Output of a DFT surrogate for materials that may not exist (not simulated directly)

VSb2/AlN(0001) metal-semiconductor junction | ML-r2SCAN meta-GGA | specific interfacial energy 2.01 J m⁻²
Sm/CdZnTe2(110) metal-semiconductor junction | ML-r2SCAN meta-GGA | specific interfacial energy -2.28 J m⁻²
NbB/β-Ga2O3(-201) metal-semiconductor junction | ML-r2SCAN meta-GGA | specific interfacial energy 0.38 J m⁻²
AuIn2/CdTe(001) metal-semiconductor junction | ML-r2SCAN meta-GGA | specific interfacial energy 0.50 J m⁻²